- monolayer WSe2 on Rh(100): ML-r2SCAN+rVV10 with HSE06 band edges (remark: this method failed a lab check) electron barrier 0.96 eV
- Al1 B1 Ga1 N3 [No. 160], B vacancy (V_B) diffusion, ion charge: 1, path: the easiest: ML-HSE06 on a learned potential's paths migration barrier 2.54 eV
- As4 Co3 Mn1 [No. 10]: ML-r²SCAN phonon-limited resistivity at 300 K 24.9 μΩ cm
- amorphous bismuth-tellurium-selenium (15 at.% Bi, 68 at.% Te and 17 at.% Se): ML-r2SCAN+rVV10 (remark: a learned potential made the glass) Young's modulus 19.8 GPa
- CoF3 [P-4m2]: ML-r2SCAN+U (remark: without LO-TO splitting) highest zone-center phonon 621 cm⁻¹
- Ba3 Fe1 O4 [No. 11]: ML-r2SCAN+U+rVV10 and HSE06 electronic permittivity 3.97
- Pd2 S1 Se1 [No. 84]: ML-r2SCAN+rVV10 bulk modulus 114 GPa
- Cu3 O4 Sr1 [No. 65], (001) surface plane, from the bulk band edges: ML-HSE06 ionization energy 2.88 eV
- Br1 F6 P1 [No. 4]: ML-r2SCAN+rVV10 hole mass 14.7 m_e
- NaF(100)/SrTiO3(110) junction: ML-r2SCAN+rVV10 (remark: this method failed a lab check) work of separation 0.47 J/m²
- GaN with a Be0.7Zr0.3Se1.3 overlayer: ML-r2SCAN with hybrid band edges (remark: a learned potential made the glass; this method failed a lab check) electron barrier 1.09 eV
- SrY2O4 [Pnma], (100) surface, from the bulk band edges: ML-HSE06 ionization energy 4.66 eV
- Li15 Na1 P6 Rb2 [No. 4]: ML-G0W0 with spin-orbit coupling predicted band gap 2.32 eV
- TaB2/β-Ga2O3(-201) interface: ML-r²SCAN interface energy 0.39 J/m²
- Rh3Al/Al2O3 gate stack: ML-r²SCAN (remark: a learned potential made the glass) unrelaxed work of separation 1.68 J/m²
- Cu2 Sn1 [No. 62], (010) surface plane: ML-r²SCAN surface energy 0.78 J/m²
- MgSc4Al6O16 [P2/c]: ML-r²SCAN shear modulus 85 GPa
- amorphous arsenic-tellurium-selenium (61 at.% As, 17 at.% Te and 22 at.% Se): an ML model of a learned potential density 4.70 g/cm³
- As2 Cr1 O7 Pb1 [No. 14], (101) surface plane, from the bulk band edges: ML-HSE06 ionization energy 6.04 eV
- Ca3 S4 Sr1 [No. 194]: ML-r2SCAN+rVV10 (remark: without LO-TO splitting) highest zone-center phonon 330 cm⁻¹
- amorphous Al-doped Nb2O5 (13 cation % Al): ML-r²SCAN (remark: a learned potential made the glass) static dielectric constant 20.3
- N4 Sn3 [No. 135], substitutional C impurity at the N site (C_N), in the growth that favours it most: ML-r2SCAN with HSE06 band edges (remark: further charges may be stable) formation energy with Fermi level in mid gap 2.81 eV
- TiSe2–1L h-BN interface: ML-r2SCAN+rVV10 with HSE06 band edges (remark: this method failed a lab check) electron barrier 3.99 eV
- Ti6Fe2O [Fm-3m]: ML-r²SCAN predicted band gap 0.00 eV